Estimates, from a fitted model

Columns: ML-estimated hardness [GPa]; ML-estimated polycrystalline shear modulus [GPa]; ML-estimated enthalpy of formation [eV/atom]
SiSnTi2 = 7.1 64 -0.60
B9GdGe2Ta6 = 20.2 160 -0.70
Zn0.4Be0.6F2 = 3.72 31 -3.20
P0.8Sb0.2 = 4.11 25 -0.04
Au3S4V = 1.78 15 -0.32
FePbRh2 = 3.12 48 -0.14
Fe2NdSi2 = 6.6 70 -0.58
Os0.9Mn1.1FeGe = 7.5 90 -0.13
Cd0.83Hg0.17Se = 0.85 16 -0.63
AlNiPdRu [Fm-3m] = 3.06 72 -0.38
NPtSb6 = 2.65 27 -0.09
MgMoNbW = 4.39 73 0.02
Si2SmV2 = 7.6 76 -0.64
SbSn2 = 1.21 23 -0.07
Si12Y = 8.8 55 -0.09
Tb0.7Ta0.3C = 10.2 100 -0.64
HfTa2 = 3.63 44 -0.05
CNbTa = 9.2 120 -0.65
Cr2FeH4KO10 = 2.86 19 -1.52
K0.75Cs0.25ZnF3 = 2.22 35 -2.87
I2O4TiY2 = 4.23 28 -3.05
Nd11Ni4Si9 = 5.2 40 -0.81
Be2CaSb2 = 4.23 32 -0.43
AlB3O7Sr = 15.6 120 -3.06
MgP2Sn = 4.84 28 -0.42
CuPt2S3 = 3.10 37 -0.38
Gd2Pb2S7 = 2.04 29 -1.23
Bi2Cu2Mg4O9 = 6.1 53 -1.97
Zr3Sb4 [I-43d] = 4.89 50 -0.80
Zr0.094Ti0.846O = 10.9 100 -2.85
Al5CoCuNbNiPd = 7.4 72 -0.54
Hf3Al2 = 7.5 77 -0.40